ML-r2SCAN predicts that I6 La2 N7 Rb1 (space group P-1) has an elastic constant (C12) of 10 GPa. ML-r2SCAN gives C1 Ni6 Sc2 (space group Fm-3m) an elastic constant (C12) of 156 GPa. ML-r2SCAN predicts that Co3 In8 (space group C2/m) has an elastic constant (C12) of 43 GPa. ML-r2SCAN predicts that As1 Mn1 Sr2 Y6 (space group R-3m) has an elastic constant (C12) of 22 GPa.